README: all listed values are machine-learned estimates of what the stated method would give and should not be cited as calculations or measurements. Some random noise has been added.

Estimated r²SCAN | Ba(110) on LaB6(111) (calcium hexaboride structure) with 2.7e14 sulfur atoms per square centimetre where the two meet (remark: not checked against measurements) | work of adhesion (energy per area to part the interface into relaxed surfaces, leaving the impurity where the energy is lower) | 1.1 J/m²
When Ta(110) on ZrO2(001) (tetragonal zirconia structure) with an amount of zirconium equivalent to 0.60 ML where the two meet (remark: this method failed a lab check: a work of adhesion's change between two substrates) is treated with estimated r2SCAN+rVV10, the relaxed separation energy per unit area is 2.7 J/m².
If estimated r2SCAN+rVV10 is used for an overlayer of Au(111) on NiGe(011) (MnP structure) with 1.2e15 boron atoms per square centimetre at the buried interface (remark: this method has passed no lab check, and failed one on pairs that react), the resulting impurity-modified work of separation is 1.6 J/m².
The estimated r²SCAN relaxed separation energy per unit area for the Cu(001)/Ti-ended TiB2(0001) (aluminium diboride structure) junction incorporating 7.6e14 nitrogen atoms per square centimetre (remark: not checked against measurements) is 2.1 J/m².
The work of separation (relaxed separated slabs minus the joined interface, per unit area, with the impurity on its preferred side) that estimated r²SCAN assigns to the Os(0001)-on-YF3(001) (β-YF3 structure) interface carrying oxygen at a dose of 6.9e14 cm^-2 (remark: not checked against measurements) is 0.3 J/m².
Evaluating the interfacial work of separation (both surfaces relaxed, impurity retained by the one that binds it more strongly) for an interface holding 7.9e14 atoms/cm² of fluorine between W(110) and Nb2O5(111) (B-type pentoxide structure) (remark: this method failed a lab check: a work of adhesion's change between two substrates) with estimated r2SCAN+rVV10 gives 0.87 J/m².
